ML-r²SCAN gives the Na₄Te₃O₉(10-1) surface (space group No. 5) an IP of 5.78 eV.